Values estimated by a neural network for known or invented materials (not calculations)

When hexagonal GaN(10-10) with a Ru(10-10) overlayer is calculated with ML-r2SCAN+rVV10 with HSE06 band edges (remark: this method failed a lab check), the n-type Schottky barrier is 1.4 eV.

When V3B2 on Ga2AsP(001) is calculated with ML-r2SCAN with HSE06 band edges (remark: this method failed a lab check), the n-type Schottky barrier is 1.0 eV.